Machine-learning estimates, not calculations

formula	functional	remark	result
Fm-3m ScB12(110) on Pbcn MgTe2O5(001)	surrogate r2SCAN+rVV10	this method failed a lab check: work of separation	work per unit area to separate the interface into two free surfaces 1.5 J m-2
RuSb2(010) on top of SrN6(011)	surrogate r2SCAN+rVV10	-	work per unit area to separate the interface into two free surfaces 0.6 J m-2
P-3m1 Zr5Te6(10-11) on R-3c Al2O3(01-12)	surrogate r2SCAN+rVV10	this method failed a lab check: work of separation	work per unit area to separate the interface into two free surfaces 0.6 J m-2
Be(0001) on top of V8N(110)	surrogate r2SCAN+rVV10	-	work per unit area to separate the interface into two free surfaces 3.7 J m-2
BaS(100) on top of BaGeF6(10-10)	surrogate r2SCAN+rVV10	-	work per unit area to separate the interface into two free surfaces 0.3 J m-2
YMg(100) on top of GdSb(100)	surrogate r2SCAN+rVV10	-	work per unit area to separate the interface into two free surfaces 2.4 J m-2
P63/mmc MnSb(10-10) on Fm-3m Ag(111)	surrogate r2SCAN+rVV10	-	work per unit area to separate the interface into two free surfaces 1.4 J m-2
Ni3B(010) on top of LaBO3(100)	surrogate r2SCAN+rVV10	this method failed a lab check: work of separation	work per unit area to separate the interface into two free surfaces 1.7 J m-2
P21/m Ir4Si5(100) on P-3m1 ZrTe2(0001)	surrogate r2SCAN+rVV10	-	work per unit area to separate the interface into two free surfaces 0.7 J m-2
La(001) on Ti-ended Ti5Si3(10−11) (Mn5Si3 structure)	surrogate r2SCAN+rVV10	this method has passed no lab check, and failed one on pairs that react	reversible work per unit area to separate the interface into two free surfaces 2.6 J m-2
Nb3B4(001) on top of Rh(111)	surrogate r2SCAN+rVV10	-	work per unit area to separate the interface into two free surfaces 5.3 J m-2
K2SO4(001) on top of CaS(100)	surrogate r2SCAN+rVV10	-	work per unit area to separate the interface into two free surfaces 0.3 J m-2